Task: estimate the ML-r2SCAN result for MoOsAg4 [#216].
Answer: bulk modulus B0 154 GPa